Estimated by a model fitted to DFT

The 1NN complex of a single Cu interstitial with Na on the Ga sublattice in wurtzite GaN (P63mc) was studied in ML-estimated HSE06, where its energy gain upon Na_Ga(-1) + Cu_i(+1) → Na_Ga–Cu_i(0) equals 2.29 eV.